Machine-learning estimates, not calculations

formula	system	theory	result
rock-salt magnesia	Nb diffusing interstitially, q = +2	estimated DFT (r2SCAN)	migration barrier 1.47 eV
alpha-gallium(III) nitride	complex formed by substitutional Zn on the Ga site and substitutional Zr on the Ga site	ML-estimated hybrid DFT (HSE06)	binding energy of the complex (Zn$_{\mathrm{Ga}}$′ + Zr$_{\mathrm{Ga}}^{•}$ → (Zn$_{\mathrm{Ga}}$–Zr$_{\mathrm{Ga}}$)$^{×}$, energy released on pairing) 0.57 eV